These calculated values have been blurred a little, so none is exact.

Property: metastable transition level ε(-3/-2) measured down from the CBM; system: the Ge(La)–N(O) center in hexagonal La₂O₃ (P3̄m1, No. 164) (remark: the host may rearrange around Ge_La–N_O(-2)); approximate DFT-HSE06 value: about 0.10 eV.
The approximate DFT-HSE06 functional places the metastable transition level ε(-2/-1) measured down from the CBM for the La(Zr)–Sc(Hf) center in ZrHfO₄ (Pc, No. 7, ordered alloy) at 4.71 eV.
Approximate DFT-HSE06 | the F(O)–Va(Ti) center in antiferrodistortive TiSrO₃ (remark: sensitive to the host's soft mode; the perfect host can distort, which the reference lacks; F_O–v_Ti can rearrange into a lower defect) | metastable transition level ε(-2/-1) measured down from the CBM | about 1.92 eV
Note on the Al(Ga)–N(O) center in ZnGaInO₄ (P2/m, No. 10, ordered alloy): metastable transition level ε(+2/+3) measured down from the CBM with approximate DFT-HSE06 is about 2.3 eV.
Applied to Si on Hf's site next to a vacancy of Hf in monoclinic HfO2 (P21/c) (remark: Si_Hf–v_Hf can rearrange into a lower defect), approximate DFT-HSE06 gives the metastable transition level ε(-3/-2) measured down from the CBM as 3.48 eV.
Applied to the Va(O) defect in sinoite (Si₂N₂O), approximate DFT-HSE06 gives the metastable transition level ε(0/+1) measured down from the CBM as about 5.57 eV.
Approximate DFT-HSE06 puts the metastable transition level ε(-1/0) measured down from the CBM for Al on Hf's site next to Y on Hf's site in HfO2 (Pca21) at about 4.63 eV.
Going by approximate DFT-HSE06, the metastable transition level ε(+1/+2) measured down from the CBM for the Ga(Al)–Va(O) center in sapphire (Al₂O₃) should be about 4.76 eV.
For the F(O)–S(O) center in monoclinic HfO₂ (P2₁/c, No. 14) (remark: a level of F_O–S_O may be missing), we find the approximate DFT-HSE06 metastable transition level ε(0/+1) measured down from the CBM to be 0.84 eV.
What does approximate DFT-HSE06 give for the metastable transition level ε(0/+1) measured down from the CBM of the C(O)–S(O) center in monoclinic Ga₂O₃? about 3.00 eV.
Entry for C on Al's site next to Ge on Al's site in α-Al2O3 (R-3c) (remark: C_Al–Ge_Al(-6) has rearranged away from the named sites; some electrons of C_Al–Ge_Al(-6) may be the host's own; C_Al–Ge_Al(-6) may not be converged): approximate DFT-HSE06 metastable transition level ε(-6/-5) measured down from the CBM = about 0.9 eV.
For the metastable transition level ε(+2/+3) measured down from the CBM of the Sb(Sn)–Va(O) center in rutile SnO₂ (P4₂/mnm, No. 136), approximate DFT-HSE06 yields about 0.97 eV.
The predicted metastable transition level ε(-3/-2) measured down from the CBM for N on P's site next to a vacancy of P in zinc-blende GaP (F-43m) (remark: N_P–v_P(-3) can rearrange into a lower defect; N_P–v_P can rearrange into a lower defect), using approximate DFT-HSE06, is 0.02 eV.
If approximate DFT-HSE06 is used for the B(Si)–O(N) center in β-Si₃N₄ (P6₃/m, No. 176), the resulting metastable transition level ε(-1/0) measured down from the CBM is 0.04 eV.
The table lists the approximate DFT-HSE06 metastable transition level ε(-3/-2) measured down from the CBM for the Ga(Hf)–Mg(Hf) center in ZrHfO₄ (Pc, No. 7, ordered alloy) as about 4.36 eV.
